Within ML-r2SCAN, Sc2FeRe3 in R-3m is found to have a bulk modulus of 203 GPa. Zr₂FeAl₃ in R-3m was studied in ML-r2SCAN, where its bulk modulus equals 123 GPa.